Estimates, from a fitted model

# ML-estimated average atomic volume [Å³]; ML-estimated Young modulus [GPa]
EuBiS3O12: 13.47 68
Fe3P7IO13: 14.67 67
Al4Ce2B5H9Se15: 20.5 30.4
Li1.5Ag0.5SiO3: 10.99 99
Zn2BaSi3O9: 13.44 94
Co0.95Fe0.05Si2: 12.81 206
Ni3Pr7: 27.2 36.4
MgP2: 22.4 68
Cl2CuO6: 14.18 29.1
Pd2CoCr: 13.67 195
K3CdO4 [Pnma]: 18.24 45.1
PAs4H4O6Br: 14.95 26.9
Ir2Pr2Se7: 22.0 98
Ba2ScTaS6: 23.8 89
CoSnH16C4Se3N4: 11.34 20.8
Ca1.2Sr0.8GeO4: 14.49 116
LiInGe2O6: 11.93 130
Mn5BaSe6O24: 13.97 67
LiCsAs2S4 [No. 1]: 26.4 22.5
MgLiPH2O5: 9.61 83
MgSrSiO4 [No. 62]: 12.91 137
RhSnSr2O6: 12.74 144
Al2Zn2Ca4Si9H2O28: 11.57 129
TiTe2O6: 14.35 76